Learned estimates of DFT results for known or invented materials (not calculations):

Ta₁₄MnS₂ in R3̄, Mn_Ta + Ta_Mn antisite pair, charge: 0 | ML-r2SCAN | formation energy of a close antisite pair: 0.2 eV
AcSnAs in Cmcm, As and Sn on each other's sites, charge: 0 | ML-r2SCAN | formation energy of a close antisite pair: 1.0 eV
MgZn₃Si₄O₁₂ in P1, Mg_Si + Si_Mg antisite pair, charge: 0 | ML-r2SCAN | formation energy of a close antisite pair: 2.5 eV
SrMnAsF in P4/nmm, Mn_As + As_Mn antisite pair, charge: 0 | ML-r2SCAN | formation energy of a close antisite pair: 5.9 eV